Predictions of a model fitted to DFT for known or invented materials (not simulated directly).

[ML-r2SCAN with HSE06 band edges] Y2W3O12 in Pba2, interstitial Cu, in the growth that favours it most (remark: further charges may be stable): formation energy (E_F = E_g/2) = 0.89 eV
[ML-r2SCAN with HSE06 band edges] AgMn2GaS4 in Pmn21, V on Mn's site, in the growth that favours it most (remark: further charges may be stable): formation energy (E_F = E_g/2) = 1.18 eV
[ML-r2SCAN with HSE06 band edges] Rh1 Sb1 Zr1 in F-43m, nickel in an interstitial position (Ni_i), growth conditions giving the lowest defect formation energy (remark: further charges may be stable): formation energy (E_F = E_g/2) = 1.80 eV
[ML-r2SCAN with HSE06 band edges] Se3 Ta1 Tl1 in Pnma, tantalum-site titanium (TiTa), growth conditions giving the lowest defect formation energy (remark: further charges may be stable): formation energy (E_F = E_g/2) = 0.23 eV